Neither calculated nor measured, every value below is a machine-learned model's estimate of what the named method would find. Some random noise has been added.

The ML-estimated r2SCAN value of the work of separation after relaxation for the Zr(0001)/TiSi(110) (FeB structure) interface after the addition of 5.4 Cl atoms per square nanometre (remark: not checked against measurements) is 0.8 J/m².
The ML-estimated r2SCAN+rVV10 number for the work of separation of a layer of Al(111) on a substrate of B-ended aluminium diboride-type VB2(0001) with F at an areal density of 9.7 nm^-2 sandwiched between them (remark: this method has passed no lab check, and failed one on pairs that react) is about 2.44 J/m².
The table lists the ML-estimated HSE06 total neutral-cluster binding energy for a vacancy whose nearest neighbours include two Sn and one C in germanium as about 1.3 eV.
ML-estimated HSE06 binding energy (drop in energy from two distant neutral defects to one neutral pair) for the Al_Si substitutional defect in the first coordination shell of Al substituting for Si in silicon: 0.1 eV.
ML-estimated r2SCAN puts the work of separation (relaxed separated slabs minus the joined interface, per unit area, with the impurity on its preferred side) for the Fe(110)-on-Zr-ended aluminium diboride-type ZrB2(0001) interface carrying F at 3/4 monolayer coverage (remark: not checked against measurements) at 0.27 J/m2.
The entry for an interstitial Nb atom directly beside substitutional In on the Ge site in SiGe records the ML-estimated HSE06 binding energy (drop in energy from two distant neutral defects to one neutral pair) as 1.67 eV.
Our ML-estimated HSE06 estimate of the pairwise binding energy for a pair of adjacent defects in zinc-blende GaSb comprising the Sb monovacancy and N at an interstitial site (remark: all defects neutral) is 3.3 eV.
The short answer is that the ML-estimated r2SCAN+rVV10 relaxed film-substrate work of separation for a film of Pd(001) on wolframite-type InTaO4(-111) with Mg at 8.4 atoms per nm² at the interface (remark: this method failed a lab check: a work of adhesion's change between two substrates) is 2.23 J/m2.
For a defect pair in HfZrO4 with a single Ti interstitial next to one Ti atom in place of a host Zr atom (remark: all defects neutral), the pairwise binding energy at the ML-estimated HSE06 level of theory is 1.8 eV.
According to ML-estimated r2SCAN+rVV10, the relaxed film-substrate work of separation for In(101) on rock salt-type ZrC(110) with F at an areal density of 6.4 nm^-2 where the two meet (remark: this method has passed no lab check, and failed one on pairs that react) equals 1.85 J/m2.
At the ML-estimated HSE06 level, the pair binding energy (energy of the isolated neutral defects minus that of the neutral pair) for a complex of Hf substituting for B and the Si-on-N substitution at nearest-neighbour separation in BN (P63/mmc) is 3.7 eV.
At the ML-estimated HSE06 level, the binding energy (energy released when two neutral defects form a neutral pair) for S occupying one Se site paired with Hf at a site normally held by Mo at nearest-neighbour distance in monolayer MoSe2 is 0.5 eV.
At the ML-estimated HSE06 level, the neutral complex binding energy for interstitial O and substitutional Pt on the Ge site in adjacent positions in the germanium lattice is 0.1 eV.
Next is Mn at an interstitial site at the interface of Ni3Si (Cu3Au type) on SiGe(001) (remark: an idealized interface), where ML-estimated r2SCAN puts the minimum segregation energy (interface minus semiconductor interior, at the most favourable site) at -2.1 eV.
With ML-estimated r2SCAN+rVV10, the separation energy per unit area (after relaxation, impurity kept on the side that minimizes the energy) for the interface between Ru(0001) and Zr-ended aluminium diboride-type ZrB2(0001) containing 6.4 atoms/nm² of Al (remark: this method has passed no lab check, and failed one on pairs that react) is 3.46 J/m².
ML-estimated r2SCAN+rVV10 relaxed separation work for the Cr(110)/LiCl(001) (rock salt structure) interface with Zr at 7.8 atoms per nm² (remark: this method failed a lab check: a work of adhesion's change between two substrates): 0.8 J/m2.
